Machine-learning estimates for known or invented materials (not simulated directly):

Q: What does ML-r2SCAN meta-GGA give for Sr2Nb6GaSb [C2/m]?
A: The interband contribution to ε2 at 5 eV is 7.5.

Q: What does ML-r2SCAN+rVV10 and r2SCAN give for AlAsS4 [I-4]?
A: The magnitude of the hydrostatic piezoelectric coefficient dh is 0.1 pC/N.

Q: What does ML-r2SCAN meta-GGA give for trigonal Sr2Zn2O2TeS [P3m1] (at 300 K)?
A: The κph is 4 W/m·K.

Task: estimate the ML-r2SCAN+rVV10 result for the V-terminated 211 MAX-structured V2AlC(0001)–Pb(001) interface (remark: this method failed a lab check).
Answer: wetting angle θ 0 °

Task: estimate the ML-r2SCAN+rVV10 result for orthorhombic C(BrO3)(OH) [Pbcm].
Answer: estimated volumetric deformation potential of the energy gap 0.4 eV

Q: What does ML-r2SCAN meta-GGA give for tetragonal Sc7In6Ga2Co3Pd3 [I4_1/amd]?
A: The ε1 at 633 nm is 2.

Task: estimate the ML-r2SCAN+U+rVV10 result for triclinic In2Fe3Se3OF15 [P-1].
Answer: spacing between the uppermost valence band and the next one of like spin 0.19 eV

Q: What does ML-r2SCAN meta-GGA give for monoclinic NaPbF5 [C2/c]?
A: The energy offset between the first and second valence bands is 0.01 eV.

Task: estimate the ML-DD-r2SCANH with spin-orbit coupling result for rhombohedral ZnCN2 [R-3m].
Answer: DD-r²SCANH Eg(min. direct) − Eg(fundamental) 0.86 eV

Q: What does ML-r2SCAN+rVV10 give for LiRhSe2 [R-3m] (at 300 K)?
A: The percent 4-phonon contribution to τ⁻¹ of heat-carrying phonons is 19.

Task: estimate the ML-r2SCANh, of the electrons alone, at long wavelengths result for monoclinic SiN2 [P2_1/m].
Answer: birefringence Δn 0.13

Q: What does ML-r2SCAN meta-GGA give for monoclinic LaYPdSe3 [P2_1/m]?
A: The elastic constant C11 is 98 GPa.